Estimates for ideal, clean interfaces

CaGeN2(100)/MgI2(0001) by ML-estimated r²SCAN+rVV10 => work per unit area to separate the interface into two free surfaces 0.3 J/m2
FeRh(110)/Sr2GeSe4(010) by ML-estimated r²SCAN+rVV10 (remark: this method failed a lab check: work of separation) => work per unit area to separate the interface into two free surfaces 1.4 J/m2
C2/m Zn2V2O7(110) on R-3m Sr2NBr(0001) by ML-estimated r²SCAN+rVV10 => work per unit area to separate the interface into two free surfaces 0.3 J/m2
P4/mmm NbIr(101) on Fm-3m K2PdCl6(100) by ML-estimated r²SCAN+rVV10 (remark: this method failed a lab check: work of separation) => work per unit area to separate the interface into two free surfaces 1.3 J/m2
Ge(110)/NaI(110) by ML-estimated r²SCAN+rVV10 => work per unit area to separate the interface into two free surfaces 0.4 J/m2
Zr(10-10)/ferroelectric orthorhombic ZrO2(100) by ML-estimated r²SCAN+rVV10 (remark: this method failed a lab check: work of separation) => work per unit area to separate the interface into two free surfaces 2.5 J/m2
Pd4Se(100)/HfB2(11-20) by ML-estimated r²SCAN+rVV10 => work per unit area to separate the interface into two free surfaces 4.5 J/m2
Al3Sc(111) on a HfGeO4(001) substrate by ML-estimated r²SCAN+rVV10 (remark: this method failed a lab check: a work of adhesion's change between two substrates) => reversible work per unit area to separate the interface into two free surfaces 1.5 J/m2
Pm-3m HoHg(100) on I41/a CaZnF4(001) by ML-estimated r²SCAN+rVV10 (remark: this method failed a lab check: work of separation) => work per unit area to separate the interface into two free surfaces 2.3 J/m2
P63/mmc Ti2AlN(0001) on C2/m CoGe(100) by ML-estimated r²SCAN+rVV10 => work per unit area to separate the interface into two free surfaces 4.3 J/m2
Li(111)/ThNi2(0001) by ML-estimated r²SCAN+rVV10 => work per unit area to separate the interface into two free surfaces 2.4 J/m2
La(111) on InTaO4(010) (wolframite structure) by ML-estimated r²SCAN+rVV10 (remark: this method failed a lab check: a work of adhesion's change between two substrates) => reversible work per unit area to separate the interface into two free surfaces 2.8 J/m2
LaZn(111)/OsSb2(110) by ML-estimated r²SCAN+rVV10 (remark: this method failed a lab check: work of separation) => work per unit area to separate the interface into two free surfaces 2.5 J/m2
P63/mmc Ti2AlN(0001) on Fm-3m LaN(100) by ML-estimated r²SCAN+rVV10 (remark: this method failed a lab check: work of separation) => work per unit area to separate the interface into two free surfaces 2.6 J/m2
Mo5Si3(110)/SrBi2O4(100) by ML-estimated r²SCAN+rVV10 (remark: this method failed a lab check: work of separation) => work per unit area to separate the interface into two free surfaces 1.2 J/m2
Nb(110)/TmIn3(111) by ML-estimated r²SCAN+rVV10 => work per unit area to separate the interface into two free surfaces 2.9 J/m2
NiAl(110)/Rb2PtCl6(110) by ML-estimated r²SCAN+rVV10 (remark: this method failed a lab check: work of separation) => work per unit area to separate the interface into two free surfaces 0.4 J/m2
Pm-3m NbO(100) on Pm-3m ZrRh3(100) by ML-estimated r²SCAN+rVV10 => work per unit area to separate the interface into two free surfaces 4.9 J/m2
Pd2B(101)/SiC(110) (F-43m) by ML-estimated r²SCAN+rVV10 (remark: this method failed a lab check: work of separation) => work per unit area to separate the interface into two free surfaces 2.5 J/m2
LiGa(100)/SiS2(010) by ML-estimated r²SCAN+rVV10 (remark: this method failed a lab check: work of separation) => work per unit area to separate the interface into two free surfaces 0.3 J/m2
TiAlN2(110) [rock salt (100)]/SiC(110) (F-43m) by ML-estimated r²SCAN+rVV10 (remark: this method failed a lab check: work of separation) => work per unit area to separate the interface into two free surfaces 2 J/m2
CoSi2(110)/K2O(110) by ML-estimated r²SCAN+rVV10 (remark: this method failed a lab check: work of separation) => work per unit area to separate the interface into two free surfaces 1.2 J/m2
Hf2Te(001)/TaRu(101) by ML-estimated r²SCAN+rVV10 => work per unit area to separate the interface into two free surfaces 2.3 J/m2
P63/mcm Ti5Si3(10-10) on Fm-3m Cs2TeCl6(110) by ML-estimated r²SCAN+rVV10 (remark: this method failed a lab check: work of separation) => work per unit area to separate the interface into two free surfaces 2.7 J/m2
P63/mmc NiSb(0001) on Pnma HfSi(001) by ML-estimated r²SCAN+rVV10 => work per unit area to separate the interface into two free surfaces 4.2 J/m2
tetragonal YSi2(001)/CdF2(111) by ML-estimated r²SCAN+rVV10 (remark: this method failed a lab check: work of separation) => work per unit area to separate the interface into two free surfaces 0.7 J/m2
BaSb2O6(10-11)/ZnTiO3(10-14) by ML-estimated r²SCAN+rVV10 => work per unit area to separate the interface into two free surfaces 1.2 J/m2
Ta2B(001)/AgGaS2(101) by ML-estimated r²SCAN+rVV10 (remark: this method failed a lab check: work of separation) => work per unit area to separate the interface into two free surfaces 3 J/m2
P6/mmm SrPd5(10-10) on P-3m1 ThCu2P2(0001) by ML-estimated r²SCAN+rVV10 (remark: this method failed a lab check: work of separation) => work per unit area to separate the interface into two free surfaces 2.5 J/m2
I4/mmm Pt2Si(101) on Pm-3m Cu3Au(111) by ML-estimated r²SCAN+rVV10 => work per unit area to separate the interface into two free surfaces 2.7 J/m2
YP(100)/TiAl(110) by ML-estimated r²SCAN+rVV10 => work per unit area to separate the interface into two free surfaces 2.1 J/m2
V(100)/trigonal La2O3(0001) by ML-estimated r²SCAN+rVV10 (remark: this method failed a lab check: work of separation) => work per unit area to separate the interface into two free surfaces 1.8 J/m2